Predictions of a model fitted to DFT for known or invented materials.

Calculations on Hf10H6C2N3O6 [P3] with ML-r²SCAN yield a shear modulus of 94 GPa.
Calculations on amorphous Fe73P8C14Si5 with ML-r²SCAN (remark: a learned potential made the glass; the modulus is about 15% above a fully relaxed glass's) yield a Young's modulus of 164 GPa.